## SrAuSn3 (I4mm), neutral Au vacancy, Au-rich
ML-r2SCAN results
formation enthalpy: 1.0 eV

## CaZn₇Te₈O₃₂ (C2, #5), neutral missing O atom (v_O), O-rich
ML-r2SCAN results
formation enthalpy: 1.5 eV

## Zr₂Ge₃Si (P2/m, #10), neutral missing Si atom (v_Si), Si-rich
ML-r2SCAN results
formation enthalpy: 1.1 eV

## CH3LiO3 (Pna21), neutral Li vacancy, Li-rich
ML-r2SCAN results
formation enthalpy: 5.7 eV

## Al₂SbP (P-4m2, #115), neutral missing P atom (v_P), P-rich
ML-r²SCAN+rVV10 results
formation enthalpy: 4.2 eV

## Sc₃Zr₄S₇ (C2/m, #12), neutral missing S atom (v_S), S-rich
ML-r2SCAN results
formation enthalpy: 4.0 eV

## YbGa2Mo8Se18 (P21), neutral Mo vacancy, Mo-rich
ML-r2SCAN results
formation enthalpy: 2.7 eV

## RbSbTeO₆ (Imma, #74), neutral missing O atom (v_O), O-rich
ML-HSE06 results
formation enthalpy: 2.4 eV

## As₂TeS₂ (Cmc2₁, #36), neutral missing S atom (v_S), S-rich
ML-r²SCAN+rVV10 results
formation enthalpy: 1.1 eV

## Tc₄CoIr₃ (Amm2, #38), neutral missing Tc atom (v_Tc), Tc-rich
ML-r2SCAN results
formation enthalpy: 2.4 eV

## MgFeON (Pca21), neutral Fe vacancy, Fe-rich
ML-r2SCAN results
formation enthalpy: 4.7 eV

## Bi₃GeSe₄ (I-42m, #121), neutral missing Ge atom (v_Ge), Ge-rich
ML-r2SCAN results
formation enthalpy: -0.7 eV

## Zn₂CdGeSe₂S₂ (C2, #5), neutral missing Zn atom (v_Zn), Zn-rich
ML-r²SCAN+rVV10 results
formation enthalpy: 1.9 eV

## Ti₄Co₄H₃ClO₁₃ (P6₃, #173), neutral missing O atom (v_O), O-rich
ML-r2SCAN results
formation enthalpy: 4.2 eV

## Ba3NiRu2O9 (P63/mmc), neutral Ni vacancy, Ni-rich
ML-r²SCAN+U results
formation enthalpy: 3.5 eV

## Cd4Se3S (Pmn21), neutral Se vacancy, Se-rich
ML-r²SCAN+rVV10 results
formation enthalpy: 2.9 eV